Estimates for ideal, clean interfaces

When a MnPd(110)/dysprosium oxytelluride (102) stack is calculated with surrogate r2SCAN+rVV10 (remark: this method failed a lab check: work of separation), the ideal work of separation is 1.64 J m-2. We ran surrogate r2SCAN+rVV10 on Pm-3m TmAu(100) on I-4 ZnGa2S4(100) (remark: this method failed a lab check: work of separation) and found that its ideal work of separation is 2.09 J m-2. We ran surrogate r2SCAN+rVV10 on a Ti₂AlN(10-10)/titanium diantimonide (101) stack and found that its ideal work of separation is 1.7 J m-2. We ran surrogate r2SCAN+rVV10 on R-3m RbLaS2(10-14) on R-3m RbSmSe2(10-14) and found that its ideal work of separation is 0.91 J m-2.